Approximate values: calculated results with some random noise added.

With approximate r2SCAN+rVV10 with HSE06 band edges, the ΔE$_{c}$ (CuAlO$_{2}$ relative to AlAs) for rhombohedral CuAlO$_{2}$(01-12) deposited on AlAs(110) is 0.71 eV.
The approximate HSE06 data give the barrier to migration along the (0 0 1) plane for $\mathrm{Au_{i}}$ diffusion in wurtzite BeO (singly positive) as about 1.1 eV.
Modelling Hf on In's site next to N on O's site in bixbyite In2O3 (Ia-3) with approximate HSE06, one finds that the (1+/0) CTL above the VBM is about 1.68 eV.
Modelling the GaSb$_{0.4375}$As$_{0.5625}$/GaAs heterojunction, strained to GaAs (001) with approximate HSE06 + spin-orbit coupling, one finds that the ΔE$_{v}$ (GaAs$_{0.5625}$Sb$_{0.4375}$ relative to GaAs) is about 0.7 eV.
The approximate r²SCAN functional places the barrier to long-range migration in three dimensions for $\mathrm{Na_{i}}$ diffusion in bixbyite Sc$_{2}$O$_{3}$ (singly positive) at 1.04 eV.
At the approximate r²SCAN level, the work per unit area to separate the interface without relaxation for crystalline Ta$_{3}$ZrN$_{4}$ on an a-ZrO$_{2}$ substrate, with 2 interfacial O atoms per nm² (remark: a learned potential made the glass) is 2.37 J m⁻².
Estimated ΔE$_{v}$ (ZnGeO$_{3}$ relative to ZrO$_{2}$) for ZnGeO$_{3}$(0001) deposited on t-ZrO$_{2}$(001) (approximate r2SCAN+rVV10 with HSE06 band edges): 1.1 eV.
The predicted ΔE$_{v}$ (TmOI relative to InGaP$_{2}$) for TmOI(001) deposited on InGaP$_{2}$(100) [zincblende (110)] (remark: 4f levels left out), using approximate r2SCAN+rVV10 with HSE06 band edges, is about -1.04 eV.
As for Ca on Zr's site next to Ge on Zr's site in monoclinic ZrO2 (P21/c), the binding energy (Fermi energy at the conduction band edge, isolated defects minus complex) with approximate HSE06 comes out at -0.4 eV.
For the metastable (2-/3-) CTL above the VBM of Sc on Si's site next to interstitial O in 4H-SiC (P63mc), approximate HSE06 yields 2.2 eV.
We report the approximate HSE06 metastable (3-/4-) CTL below the CBM for $\mathrm{Zn_{Al}}$-$\mathrm{Si_{Al}}$ in α-Al$_{2}$O$_{3}$ (remark: some electrons of Si_Al–Zn_Al(-4) may be the host's own; Si_Al–Zn_Al(-4) may not be converged) as about -0.45 eV.
System: Nb$_{3}$B$_{4}$(001) on AlInN$_{2}$(010) [wurtzite (10-10)] (remark: this method failed a lab check: a barrier's change between two metals on one substrate); functional: approximate r2SCAN+rVV10 with HSE06 band edges; p-type barrier height: 1.94 eV.
The table lists the approximate r²SCAN E$_{seg}$ (relative to bulk In$_{0.5}$Al$_{0.5}$P) for Te in place of P at the interface of In0.5Al0.5P on In0.5Ga0.5P(001) (1.55×10¹⁴ per cm²) as -0.18 eV.
The shift in the Schottky barrier for electrons obtained with approximate r2SCAN (VASP, relaxed, force limit: 0.01) for an amorphous Ti$_{0.50}$(Si,Ge)0.50 contact to Si$_{0.5}$Ge$_{0.5}$ with Ge replaced by S in the film (site 15 of wide sample 7, neighbors: 5 Ti, 1 Ge) is about 0.01 eV.
Note on Ti on Si's site next to a vacancy of Si in β-Si3N4 (P63/m) (remark: Ti_Si–v_Si(-4) may not be converged; Ti_Si–v_Si can rearrange into a lower defect): metastable (3-/4-) CTL above the VBM with approximate HSE06 is 2.49 eV.
